Estimates for ideal, clean interfaces

trigonal MgBe2N2 (10-11)/tetragonal Ba2PbO4 (110) interface by ML-predicted r²SCAN+rVV10 => work of separation W_sep 1.09 J/m2
hexagonal CaP (10-10)/rhombohedral InF3 (01-12) interface by ML-predicted r²SCAN+rVV10 => work of separation W_sep 2.11 J/m2
cubic Mo3Si (110)/orthorhombic BeSiN2 (010) interface by ML-predicted r²SCAN+rVV10 (remark: this method failed a lab check: work of separation) => work of separation W_sep 2.97 J/m2
hexagonal Pt2Ge (10-11)/cubic InSb (100) interface by ML-predicted r²SCAN+rVV10 (remark: this method failed a lab check: work of separation) => work of separation W_sep 1.72 J/m2
P63/mmc AlTi4N3(0001) on Pnma GdAlO3(110) by ML-predicted r²SCAN+rVV10 (remark: this method failed a lab check: work of separation) => work of separation W_sep 2.38 J/m2
tetragonal AgAlS2 (110)/rhombohedral RbTmS2 (10-11) interface by ML-predicted r²SCAN+rVV10 => work of separation W_sep 0.63 J/m2
cubic ZnAl2O4 (100)/tetragonal LaOF (001) interface by ML-predicted r²SCAN+rVV10 => work of separation W_sep 2.86 J/m2
cubic ZrIr3 (100)/δ-Ni2Si (001) interface by ML-predicted r²SCAN+rVV10 => work of separation W_sep 4.82 J/m2
body-centered tetragonal In (110)/trigonal TiTe2 (0001) interface by ML-predicted r²SCAN+rVV10 => work of separation W_sep 0.51 J/m2
La(111) on TaSi2(0001) (C40 structure) by ML-predicted r²SCAN+rVV10 (remark: this method has passed no lab check, and failed one on pairs that react) => work of separation W_sep 3 J/m2
fcc Ni (111)/rhombohedral Bi (0001) interface by ML-predicted r²SCAN+rVV10 => work of separation W_sep 1.37 J/m2
marcasite-type NiSb2 (101)/monoclinic TaON (11-1) interface by ML-predicted r²SCAN+rVV10 (remark: this method failed a lab check: work of separation) => work of separation W_sep 0.7 J/m2